Estimates from a network trained on simulations for known or invented materials

Calculations on ordered AuGe₀.₅Si₀.₅N₂ [P2₁, no. 4] (at 300 kelvin) with ML-DFT-r2SCAN yield an isotopically pure κ_ph of 12.8 W m-1 K-1.